Estimated by a model fitted to DFT

Q: What does ML-r²SCAN+rVV10 give for an anti-ThCr2Si2-type Gd2BiO2 (101)/tetragonal CsAgO (110) junction (remark: this method failed a lab check: work of separation)?
A: The work of separation per unit area is 0.76 J/m².

Task: estimate the ML-r²SCAN+rVV10 result for a hexagonal molybdenum monocarbide (11-20)/tetragonal pentamolybdenum trisilicide (110) junction.
Answer: work of separation per unit area 4.35 J/m²

Q: What does ML-r²SCAN+rVV10 give for a rhombohedral magnesium cyanamide (01-12)/tetragonal SrAu2O4 (100) junction?
A: The work of separation per unit area is 1.03 J/m².

Task: estimate the ML-r²SCAN+rVV10 result for a trigonal tantalum hemicarbide (10-10)/orthorhombic cobalt monoboride (110) junction.
Answer: work of separation per unit area 5.65 J/m²